Task: estimate the ML-HSE06 result for Cd3S9W2 (R-3c, No. 167) (remark: without LO-TO splitting).
Answer: highest optical phonon frequency at Γ 463 cm^-1